Surrogate-model predictions for materials that may not exist.

Y6SrCl3S2 (C2/m, #12) by ML-r2SCAN+rVV10 => abs. cross section per particle volume (small sphere in water, 700–1350 nm) 7.56 μm²/μm³